Surrogate-model predictions

P6₃/mmc La (0001)/I-42d CuInTe₂ (103) stack
functional: ML-predicted r²SCAN+rVV10
remark: this method failed a lab check: work of separation
separation work: 2.1 J m-2

Fm-3m PbS (100)/R-3m KHoS₂ (10-14) stack
functional: ML-predicted r²SCAN+rVV10
separation work: 0.89 J m-2

Fdd2 Sr3As4(110) on P63mc InN(11-20)
functional: ML-predicted r²SCAN+rVV10
separation work: 1.39 J m-2

Fm-3m Li₃Sb (100)/Pnma Sr₃SiO (010) stack
functional: ML-predicted r²SCAN+rVV10
separation work: 1.31 J m-2

Im-3m W (110)/Fm-3m La (100) stack
functional: ML-predicted r²SCAN+rVV10
separation work: 3.04 J m-2

Pm-3m LaZn (110)/I4/mcm Ta₅Ge₃ (110) stack
functional: ML-predicted r²SCAN+rVV10
separation work: 3.09 J m-2

Fm-3m LiH(100) on P42/mnm ZnF2(110)
functional: ML-predicted r²SCAN+rVV10
separation work: 1.04 J m-2

Pt₃Sn (111)/YOF (0001) interface
functional: ML-predicted r²SCAN+rVV10
remark: this method failed a lab check: a work of adhesion's change between two substrates
ideal work of separation (W_sep): 0.45 J m-2

F-43m Li₂AgSb (100)/Pmn2₁ Ag₃PS₄ (100) stack
functional: ML-predicted r²SCAN+rVV10
separation work: 1.1 J m-2

Pm-3m HoHg (111)/Fd-3m LuIr₂ (111) stack
functional: ML-predicted r²SCAN+rVV10
separation work: 4.13 J m-2

Pm-3m MgPd (110)/Pm-3m Ni₃Si (111) stack
functional: ML-predicted r²SCAN+rVV10
separation work: 3.2 J m-2

Fm-3m AcH₂ (111)/P4₁2₁2 SiO₂ (001) stack
functional: ML-predicted r²SCAN+rVV10
remark: this method failed a lab check: work of separation
separation work: 2.3 J m-2

P2₁3 CoSi (111)/Imm2 Cu₂GeTe₃ (101) stack
functional: ML-predicted r²SCAN+rVV10
separation work: 2.18 J m-2

Pm-3m TbHg (100)/I4/mmm TiAl₃ (112) stack
functional: ML-predicted r²SCAN+rVV10
separation work: 2.63 J m-2

P6₃mc MgTe (10-10)/Fm-3m Mg₂Ge (111) stack
functional: ML-predicted r²SCAN+rVV10
separation work: 0.82 J m-2

F-43m TiPtSn (110)/Fdd2 Au₂O₃ (010) stack
functional: ML-predicted r²SCAN+rVV10
separation work: 4.16 J m-2

P6/mmm FeSn (10-10)/I4/mmm K₂HgO₂ (110) stack
functional: ML-predicted r²SCAN+rVV10
remark: this method failed a lab check: work of separation
separation work: 1.4 J m-2

R-3c Ni₃C (11-23)/Fm-3m Rh (111) stack
functional: ML-predicted r²SCAN+rVV10
separation work: 4.57 J m-2

Fm-3m BaS(100) on P4/nmm NdOCl(001)
functional: ML-predicted r²SCAN+rVV10
separation work: 0.27 J m-2

P6₃/mmc PdTe (10-11)/I4/mcm Co₂B (211) stack
functional: ML-predicted r²SCAN+rVV10
separation work: 2.58 J m-2

Pca21 HfO2(210) on F-43m BeSe(110)
functional: ML-predicted r²SCAN+rVV10
separation work: 1.24 J m-2

Fm-3m Pd (111)/P-1 Nb₂Se₉ (010) stack
functional: ML-predicted r²SCAN+rVV10
remark: this method failed a lab check: work of separation
separation work: 1.83 J m-2

Sc (0001)/NbN (110) interface
functional: ML-predicted r²SCAN+rVV10
remark: this method has passed no lab check, and failed one on pairs that react
ideal work of separation (W_sep): 4.15 J m-2

Mg (0001)/Ta₂O₅ (110) interface
functional: ML-predicted r²SCAN+rVV10
remark: this method failed a lab check: a work of adhesion's change between two substrates
ideal work of separation (W_sep): 1.19 J m-2